ML estimates for real and hypothetical materials.

ML-DFT-r2SCAN run on amorphous Si28.1La6.6Sc2.2O50.5N12.6 (remark: a learned potential made the glass) finished: formation energy = -2.68 eV/atom